At the ML-r2SCAN level, La in Ag at 450 K shows a grain boundary segregation free energy of -0.98 eV. At the ML-r2SCAN level, Br-doped Ag at 400 K shows a grain boundary segregation free energy of -0.60 eV. At the ML-r2SCAN level, Pt-doped Au at 700 K shows a grain boundary segregation free energy of -0.06 eV. At the ML-r2SCAN level, Cu-doped Ti at 650 K shows a grain boundary segregation free energy of -0.41 eV. According to ML-r2SCAN, Li-doped Mo at 650 K has a grain boundary segregation free energy of -0.58 eV. According to ML-r2SCAN, Bi-doped Pt at 850 K has a grain boundary segregation free energy of -0.66 eV. According to ML-r2SCAN, Y-doped Ag at 600 K has a grain boundary segregation free energy of -0.40 eV. According to ML-r2SCAN, H in Ir at 700 K has a grain boundary segregation free energy of -0.55 eV. According to ML-r2SCAN, Re-doped Pt at 650 K has a grain boundary segregation free energy of 0.00 eV. According to ML-r2SCAN, Br-doped Al at 800 K has a grain boundary segregation free energy of -1.60 eV. According to ML-r2SCAN, Ca in Ti at 750 K has a grain boundary segregation free energy of -0.31 eV. At the ML-r2SCAN level, Zr-doped Ag at 600 K shows a grain boundary segregation free energy of -0.14 eV. According to ML-r2SCAN, C-doped Al at 500 K has a grain boundary segregation free energy of -0.49 eV. According to ML-r2SCAN, Te-doped Ni at 850 K has a grain boundary segregation free energy of -0.92 eV. At the ML-r2SCAN level, Zr-doped Ti at 400 K shows a grain boundary segregation free energy of -0.17 eV.